According to ML-DFT-r2SCAN, Ti₃SnCN in No. 164 has an average linear thermal expansivity at T = 300 K of 8.1 ×10⁻⁶ K⁻¹.
At the ML-DFT-r2SCAN level, Sr₃Ca₂Ta₃B₃O₁₉ in No. 2 shows a hole effective mass mp* of 9.1 m₀.
At the ML-r²SCAN+U level, MnTa₂AsO₈ in No. 65 shows a bulk elastic modulus of 212 GPa.
At the ML-DFT-r2SCAN level, a dilute Re impurity in Hf in No. 194 shows a solution energy E_sol (elemental solute reference) of 0.90 eV.
According to ML-DFT-r2SCAN, BaSr₁₂Ca₂Mg₆ in No. 166 has a bulk elastic modulus of 15.9 GPa.
According to ML-r²SCAN+rVV10, GaN(110) [F4̄3m]/InAs(110) [F4̄3m] (remark: this method failed a lab check) has an interface separation energy of 1.01 J m-2.
According to ML-r²SCAN+rVV10 with HSE06 band edges, Co(0001) on LaOBr(001) (matlockite structure) has an electron barrier height of 1.42 eV.
According to ML-r²SCAN+rVV10, the (101) surface of Rb2MgSi2Bi4O12 in P-4 has an ionisation energy of 5.18 eV.
According to ML-r²SCAN with HSE06 band edges, MgLa on AlGaN2(0001) (remark: this method failed a lab check) has an electron barrier height of 0.84 eV.
At the ML-r²SCAN+U level, AgSmCdWO₆ in No. 4 shows a hole effective mass mp* of 5.2 m₀.
At the ML-DFT-r2SCAN level, Y8PdAu2 in C2/m shows an unscreened plasma frequency of 1.89 eV.
According to ML-r²SCAN+rVV10, a-Bi₂O₃–TiO₂–Nb₂O₅–SiO₂ (28.4 mol% Bi₂O₃, 46.8 mol% TiO₂, 13.5 mol% Nb₂O₅, 11.3 mol% SiO₂) (remark: a learned potential made the glass) has a tensile modulus of 72 GPa.